Bi1 Mn2 O8 Pt1 (Cmmm)
functional: ML-r2SCAN+U
remark: without LO-TO splitting
ω_max(Γ): 688 1/cm

Ca1 Ir4 Si2 (P4_2/mnm)
functional: ML-DFT (r2SCAN)
G: 92 GPa

crystalline Nb3VN4/a-Al2O3 stack, with 7 O/nm² at the interface
functional: ML-DFT (r2SCAN)
remark: a learned potential made the glass; this method failed a lab check
effective work function: 5.84 eV

As2 Ba1 Mn2(101) surface (I4/mmm), from the bulk band edges
functional: ML-hybrid DFT (HSE06)
valence band maximum below the vacuum level: 4.53 eV

Mn3Tc2SnF18 (Pm)
functional: ML-r2SCAN+U
effective mass (holes): 16.3 m_e

AlGaSb2(001)–ScRu interface
functional: ML-r2SCAN with HSE06 band edges
remark: this method failed a lab check
n-type barrier height: 0.36 eV

a-Ta2O5-GeO2-La2O3-SiO2 (molar ratio 32.4:47.9:8.5:11.3)
functional: ML-DFT (r2SCAN)
remark: a learned potential made the glass
static dielectric constant: 12.9

a-B50Fe27Co23
functional: ML-DFT (r2SCAN)
remark: a learned potential made the glass
density ρ: 6.90 g/cm3

Ac6 O12 W1 (R-3), vacant tungsten site
functional: ML-DD-RSH-CAM
remark: further charges may be stable
ε(0/+1) − Ev: 2.33 eV

H-terminated diamond(110)–Pt3Sn interface
functional: ML-DFT (r2SCAN)
interface energy per unit area: 0.34 J m-2

Sn3Nb/a-Al2O3 stack
functional: ML-DFT (r2SCAN)
remark: a learned potential made the glass
work per unit area to separate the interface without relaxation: 0.42 J m-2

Ca1 Cu1 Pd2 (Fm-3m)
functional: ML-DFT (PBEsol)
G: 31.0 GPa

H-terminated diamond(111)–Ca2N interface
functional: ML-DFT (r2SCAN)
interface energy per unit area: -0.49 J m-2

CuS on ZnO(10-10)
functional: ML-r2SCAN with HSE06 band edges
remark: this method failed a lab check
n-type barrier height: 0.56 eV

Ga3 Ir1(010) surface (Cmmm)
functional: ML-DFT (r2SCAN)
workfunction: 4.31 eV

InAsP (43.75% P)–InAlAs (56.25% In) heterointerface grown on InP(001)
functional: ML-HSE06+SOC
remark: this method failed a lab check
band offset VBM(first layer) − VBM(second layer): 0.13 eV